Wherever a method is named below, the value is a machine-learned estimate of what it would give, not a calculation or measurement. Some random noise has been added.

Method: surrogate r2SCAN; property: interfacial work of separation (both surfaces relaxed, impurity retained by the one that binds it more strongly); structure: the TiN(001)/zinc blende-type SiC(110) interface with Ti at a dose of 7.5e14 cm^-2 (remark: not checked against measurements); value: 2.34 J/m2.
For Bi at a site normally held by Ge sitting between the La3Sn7 film and the Ge(001) surface (remark: an idealized interface), the segregation energy (minimum dopant energy over interface sites minus its energy within the semiconductor) expected from surrogate r2SCAN is -1.4 eV.
In surrogate r2SCAN, the interface segregation energy (referenced to the dopant inside the semiconductor, negative if the best interface site attracts it) associated with Si at a site normally held by Ge at the Ge(001) face beneath a layer of NiGe (remark: an idealized interface) is -0.1 eV.
Q: What is the surrogate r2SCAN best-site segregation energy (interface minus semiconductor interior) for the Lu3Si5/Si(111) interface with Sc at an interstitial site (remark: an idealized interface)? A: about -0.5 eV.
In surrogate r2SCAN+rVV10, the relaxed separation work associated with antifluorite-type Li2O(110) coated with Zn(0001), with N at an areal density of 8.5 nm^-2 at the boundary (remark: this method failed a lab check: a work of adhesion's change between two substrates) is about 0.5 J/m2.
In the surrogate HSE06 description of the first-neighbour pair formed by one Sb atom in place of a host Ga atom and substitutional P on the As site in zinc-blende GaAs, the association energy (energy released on pairing, with all species neutral) is 0.38 eV.
The surrogate HSE06 prediction for the binding energy (neutral pair relative to its separate neutral parts, positive if bound) of one Hf atom in an interstitial position paired with the O-on-Ge substitution at nearest-neighbour distance in Ge is 3.2 eV.
Modelling an overlayer of AgMg(110) on MoB2(10-14) (rhombohedral MoB2 structure) with O at 0.83 monolayer coverage at the buried interface (remark: not checked against measurements) with surrogate r2SCAN, one finds that the relaxed separation work is 1.9 J/m2.
Note that the surrogate r2SCAN segregation energy (energy change on moving the dopant from inside the semiconductor to its most stable interface site) for Be at a site normally held by Ge at the boundary between Ge(111) and a film of Ca5Si3 (remark: an idealized interface) is -0.7 eV.
